Estimated by a model fitted to DFT

Calculations on the Sr-on-Hf substitution directly beside B occupying one Hf site in monoclinic HfO2 with ML-estimated HSE06 (remark: shallow levels aren't counted) yield an energy of the 0/-1 transition below the conduction band bottom of 4.84 eV.